Machine-learning estimates, not calculations

monoclinic HfO2 (P21/c), Te occupying one O site and Sn at a site normally held by Hf side by side by ML-HSE06 -> binding energy for Sn_Hf(0) + Te_O(+4) → Sn_Hf–Te_O(+4) 0.63 eV